moskvinite KNa2YSi6O15 was studied in ML-r²SCAN, where its gap slope with pressure equals 60 meV/GPa.